Machine-learning estimates for materials that may not exist.

1. ScSiBr in P3̄m1, (0001) surface: ML-r2SCAN+rVV10 work function 4.43 eV
2. CaSr₄Ge₂ in P4₂/mnm, (100) surface: ML-r²SCAN work function 2.43 eV